These calculated values have been blurred a little, so none is exact.

Density functional theory with approximate DFT-r2SCAN puts the bulk-to-interface segregation energy ΔE_seg (Al0.25Ga0.75As bulk reference) for H as an interstitial at the interface of Al0.25Ga0.75As on GaAs(001) (1.56×10¹⁴ per cm²) at -0.1 eV.
The short answer is that the approximate DFT-r2SCAN ΔE_seg (bulk Ge → interface) for interstitial O at the GaAs/Ge(001) interface (areal density 0.78 × 10¹⁴ cm⁻²) (remark: a nearly equal site gives another shift) is about -0.07 eV.
The bulk-to-interface segregation energy ΔE_seg (GaAs bulk reference) that approximate DFT-r2SCAN assigns to Cu_i at the In0.5Ga0.5P/GaAs(001) heterointerface (areal density 0.78 × 10¹⁴ cm⁻²) is about -0.2 eV.
System: C in place of Ge or Si at the interface of Ge on Si(111) (0.65×10¹⁴ per cm²); functional: approximate DFT-r2SCAN; ΔE_seg (bulk Si → interface): about -0.11 eV.
The approximate DFT-r2SCAN value of the bulk-to-interface segregation energy ΔE_seg (Si0.5Ge0.5 bulk reference) for substitutional In on Ge or Si sites at the Si0.5Ge0.5/Si(110) interface (areal density 1.19 × 10¹⁴ cm⁻²) (remark: the alloy is an ordered stand-in) is 0.07 eV.
Going by approximate DFT-HSE06, the bulk-to-interface segregation energy ΔE_seg (GaN bulk reference) for phosphorus occupying the nitrogen site at the boundary between the Al0.25Ga0.75N layer and the underlying GaN(0001) (areal density 2.85 × 10¹⁴ cm⁻²) should be -0.11 eV.
We report the approximate DFT-r2SCAN bulk-to-interface segregation energy ΔE_seg (GaAs bulk reference) for manganese sitting on aluminum or gallium sites where the AlAs layer meets the underlying GaAs(001) (areal density 1.56 × 10¹⁴ cm⁻²) as about 0.00 eV.
